Surrogate-model predictions

ML-estimated r2SCAN+rVV10 gives Fd-3m LiGa(111) on Fm-3m ScB12(111) a work of separation per unit area of 2.63 J/m2.
ML-estimated r2SCAN+rVV10 gives cubic ScSb (100) on hexagonal YCuO2 (11-20) (remark: this method failed a lab check: work of separation) a work of separation per unit area of 1.08 J/m2.
ML-estimated r2SCAN+rVV10 gives tetragonal CuAl2 (110) on tetragonal SrCu2O2 (101) (remark: this method failed a lab check: work of separation) a work of separation per unit area of 1.52 J/m2.
ML-estimated r2SCAN+rVV10 gives hexagonal HfB2 (10-11) on cubic RuAl (100) a work of separation per unit area of 5.87 J/m2.
ML-estimated r2SCAN+rVV10 gives cubic CoGa (110) on 1:2 ordered perovskite Ba3MgNb2O9 (11-20) (remark: this method failed a lab check: work of separation) a work of separation per unit area of 1.18 J/m2.
ML-estimated r2SCAN+rVV10 predicts that tetragonal TiSb2 (110) on orthorhombic Ag3Sn (001) has a work of separation per unit area of 1.8 J/m2.
ML-estimated r2SCAN+rVV10 gives cubic HoTl (110) on hexagonal CdSe (10-10) (remark: this method failed a lab check: work of separation) a work of separation per unit area of 1.21 J/m2.
ML-estimated r2SCAN+rVV10 predicts that hexagonal Co (10-10) on CsCl-type TiRe (110) has a work of separation per unit area of 4.78 J/m2.
ML-estimated r2SCAN+rVV10 gives tetragonal CuAu (001) on cubic Cu3Au (100) a work of separation per unit area of 3.48 J/m2.
ML-estimated r2SCAN+rVV10 predicts that rutile-type IrO2 (110) on trigonal PtSe2 (0001) has a work of separation per unit area of 0.82 J/m2.
ML-estimated r2SCAN+rVV10 predicts that Imm2 Cu2SnTe3(121) on Pm-3m TbMg(110) has a work of separation per unit area of 1.84 J/m2.
ML-estimated r2SCAN+rVV10 predicts that AgMg (110) in contact with ZnWO4 (010) (wolframite type) (remark: this method failed a lab check: a work of adhesion's change between two substrates) has an interface separation energy of 1.02 J/m2.